Estimates, from a fitted model

Each compound, then its ML-estimated fundamental gap [electronvolts]
Gd3AlNiTe7 0.61
BaV0.96As0.04S3 0.81
Ag2Cl4Zn 4.00
Sb2Se0.9S2.1 1.41
GaP0.9Ge0.1 1.98
HgRb2S8Sn3 2.39
hexagonal CsO2Yb (P63/mmc, No. 194) 4.18
ZnIn2Se1.99Te2.01 1.58
In2O5S2Zr2 2.74
cubic BiCl6NaRb2 (Fm-3m, No. 225) 3.18
CsHf0.7W1.3O6 3.57
K2.4Nb2Tl0.6AsSe11 1.42
Rb2Ca0.3Cd2.7B16O28 4.63
BaNa2Sn0.75Ge0.25S4 3.22
Rb0.99Hf0.01SeTe 1.35
Bi9Li3Na4S17 0.91
InGa4AgP4Se18 2.18
cubic Lu2CdS3.8Te0.2 (Fd-3m, No. 227) 2.41
Cl2In 3.79
RbSe3YZn 2.52
NaO7PSe2 5.13
cubic Mg0.062Se0.25Ge0.345Sn0.593Te0.75 (Fm-3m, No. 225) 0.50
PPdS0.9Se0.1 1.31
Pnma K0.3Rb0.7GdTe2O6 3.68